Estimates for ideal, clean interfaces

ML-predicted r²SCAN+rVV10 predicts that the La(111)/tugarinovite-type MoO₂(1̄01) interface (remark: this method has passed no lab check, and failed one on pairs that react) has an interfacial cleavage energy of 3.22 J/m².
ML-predicted r²SCAN+rVV10 gives NaN₃(011̄2) with a TiB₂(0001) overlayer (remark: this method failed a lab check: work of separation) a work of separation (WoS) of 1.29 J/m².
ML-predicted r²SCAN+rVV10 predicts that the Bi(0001)/orthorhombic perovskite-type LaInO₃(001) interface (remark: this method failed a lab check: a work of adhesion's change between two substrates) has an interfacial cleavage energy of 0.48 J/m².
ML-predicted r²SCAN+rVV10 predicts that Pd(001) on TaC(001) (rock salt structure) (remark: this method has passed no lab check, and failed one on pairs that react) has an interfacial cleavage energy of 3.32 J/m².